Approximate values: calculated results with some random noise added.

The binding energy (positive if they attract) (between neutral defects) that approximate HSE assigns to Zn on Al's site next to Zr on Al's site in wurtzite AlN (P63mc) is 4.49 eV.
[approximate HSE] The binding energy (positive if they attract) (between neutral defects) for an oxygen divacancy ($\mathrm{V_{O}}$–$\mathrm{V_{O}}$) in zircon-type ZrSiO$_{4}$ is 0.4 eV.
In the case of the zinc-vacancy pair ($\mathrm{Zn_{Ga}}$–$\mathrm{V_{O}}$) in monoclinic Ga$_{2}$O$_{3}$, the binding energy (positive if they attract) (between neutral defects) from approximate HSE is 1.6 eV.
The approximate HSE value of the binding energy (positive if they attract) (between neutral defects) for the selenium-tin pair ($\mathrm{Se_{As}}$–$\mathrm{Sn_{Ga}}$) in ZB GaAs is about 0.25 eV.
With the approximate HSE functional, the binding energy (positive if they attract) (between neutral defects) for the nitrogen-nitrogen pair ($\mathrm{N_{Se}}$–$\mathrm{N_{Se}}$) in 2H-WSe$_{2}$ works out to about -0.39 eV.
With approximate HSE, the binding energy (positive if they attract) (between neutral defects) for the lanthanum-fluorine pair ($\mathrm{La_{Ca}}$–$\mathrm{F_{i}}$) in CaF$_{2}$ (Fm$\bar{3}$m) is 7.26 eV.
Estimated binding energy (positive if they attract) (between neutral defects) for the aluminum-fluorine pair ($\mathrm{Al_{Ge}}$–$\mathrm{F_{O}}$) in rutile GeO$_{2}$ (P4$_{2}$/mnm) (approximate HSE): 4.5 eV.
In this work, the binding energy (positive if they attract) (between neutral defects) for C on O's site next to Zn on Ga's site in beta-Ga2O3 (C2/m) at the approximate HSE level is about 1.93 eV.
As for F on O's site next to a vacancy of Zr in ZrSiO4 (I41/amd) (remark: the host may rearrange around v_Zr(0)), the binding energy (positive if they attract) (between neutral defects) with approximate HSE comes out at about 5.9 eV.
The table lists the approximate HSE binding energy (positive if they attract) (between neutral defects) for the magnesium-hydrogen pair ($\mathrm{Mg_{Ti}}$–$\mathrm{H_{i}}$) in antiferrodistortive SrTiO$_{3}$ (remark: sensitive to the host's soft mode; the perfect host can distort, which the reference lacks; the host may rearrange around Mg_Ti(0)) as 2.1 eV.
With the approximate HSE functional, the binding energy (positive if they attract) (between neutral defects) for C on As's site next to interstitial H in zinc-blende GaAs (F-43m) works out to 2.51 eV.
Checked the approximate HSE binding energy (positive if they attract) (between neutral defects) for the cadmium-magnesium pair ($\mathrm{Cd_{Ga}}$–$\mathrm{Mg_{Ga}}$) in hexagonal GaN and got about 0.5 eV.
Entry for the carbon-vacancy pair ($\mathrm{C_{As}}$–$\mathrm{V_{B}}$) in cubic BAs: approximate HSE binding energy (positive if they attract) (between neutral defects) = about 1.5 eV.
Property: binding energy (positive if they attract) (between neutral defects); system: Cl on Se's site next to Re on W's site in 2H-WSe2 (P63/mmc) (remark: the donor level of Re_W is probably too deep); approximate HSE value: 1.44 eV.
Density functional theory with approximate HSE puts the binding energy (positive if they attract) (between neutral defects) for the aluminum-oxygen pair ($\mathrm{Al_{C}}$–$\mathrm{O_{C}}$) in diamond (C) at about 6.10 eV.
For the binding energy (positive if they attract) (between neutral defects) of the oxygen-silicon pair ($\mathrm{O_{As}}$–$\mathrm{Si_{As}}$) in zinc-blende GaAs, approximate HSE yields 1.5 eV.
At the approximate HSE level, the binding energy (positive if they attract) (between neutral defects) for Ca on Zr's site next to Si on Zr's site in monoclinic ZrO2 (P21/c) (remark: the host may rearrange around Ca_Zr–Si_Zr(0); the host may rearrange around Ca_Zr(0)) is 1.4 eV.
The binding energy (positive if they attract) (between neutral defects) obtained with approximate HSE for C on O's site next to Zr on In's site in bixbyite In2O3 (Ia-3) is about 0.11 eV.
